Rough figures, taken from calculations and perturbed at random

formula; symmetry; case; functional; remark; result
ferroelectric orthorhombic HfO2; -; nearest-neighbor Si_Hf–Sc_Hf pair; approximate HSE; -; transition level above valence band (0/-1) 0.98 eV
bixbyite In2O3; -; nearest-neighbor Zr_In–C_O pair; approximate HSE; "the host may rearrange around C_O–Zr_In(+5); C_O–Zr_In(+5) may not be converged; C_O–Zr_In(+2) has rearranged away from the named sites"; transition level above valence band (+5/+2) 2.16 eV
theta-Al2O3; -; Vac_Al; approximate HSE; v_Al(-3) may not be converged; transition level above valence band (-2/-3) 2.5 eV
α-quartz SiO2; #154; nearest-neighbor Vac_O–Ge_Si pair; approximate HSE; Ge_Si–v_O(+2) may not be converged; transition level above valence band (+2/0) 1.37 eV
wurtzite AlN; P63mc; Li on Al's site next to O on N's site; approximate HSE; -; transition level above valence band (0/-1) 1.13 eV
zircon-type ZrSiO4; -; nearest-neighbor Vac_O–N_O pair; approximate HSE; N_O–v_O(+1) has rearranged away from the named sites; transition level above valence band (+2/+1) 1.62 eV
ordered Hf0.5Zr0.5O2; #7; nearest-neighbor Ta_Hf–Al_Zr pair, ordered alloy; approximate HSE; the host may rearrange around Al_Zr–Ta_Hf(+2); transition level above valence band (+2/+1) 0.58 eV
4H-SiC; -; nearest-neighbor Vac_C–Cl_C pair; approximate HSE; "Cl_C–v_C(+5) may not be converged; Cl_C–v_C(+4) may not be converged"; transition level above valence band (+5/+4) -0.43 eV
monoclinic ZrO2; -; nearest-neighbor Sc_Zr–C_O pair; approximate HSE; -; transition level above valence band (+1/-3) 3.64 eV
cubic Y2O3; #206; nearest-neighbor Vac_O–Al_Y pair; approximate HSE; -; transition level above valence band (+2/+1) 3.19 eV
beta-Si3N4; #176; nearest-neighbor Si_N–Al_Si pair; approximate HSE; -; transition level above valence band (+2/0) 1.25 eV
fluorite CaF2; -; nearest-neighbor H_i–H_i pair; approximate HSE; -; transition level above valence band (+2/0) 3.8 eV
diamond cubic Si; Fd-3m; Sn on Si's site next to Te on Si's site; approximate HSE; -; transition level above valence band (+2/+1) 1.21 eV
beta-Ga2O3; #12; nearest-neighbor O_i–Ti_Ga pair; approximate HSE; -; transition level above valence band (+2/+1) 0.41 eV
rhombohedral LaAlO3; #167; nearest-neighbor Vac_La–Hf_Al pair; approximate HSE; "the host may rearrange around Hf_Al–v_La(+2); a lower state of Hf_Al–v_La(+2) may be missing; the host may rearrange around Hf_Al–v_La(0)"; transition level above valence band (+2/0) 0.23 eV
argutite (GeO2); -; Vac_O; approximate HSE; -; transition level above valence band (+2/0) 2.62 eV
InGaZnO4; P2/m; Al on Ga's site next to a vacancy of Ga, an ordered alloy; approximate HSE; "the host may rearrange around Al_Ga–v_Ga(0); Al_Ga–v_Ga can rearrange into a lower defect"; transition level above valence band (0/-2) 1.95 eV
zinc oxide ZnO; -; nearest-neighbor S_O–Li_Zn pair; approximate HSE; "Li_Zn–S_O(+5) can rearrange into a lower defect; Li_Zn–S_O(+5) may not be converged; Li_Zn–S_O(+3) has rearranged away from the named sites; Li_Zn–S_O(+3) may not be converged"; transition level above valence band (+5/+3) 0.42 eV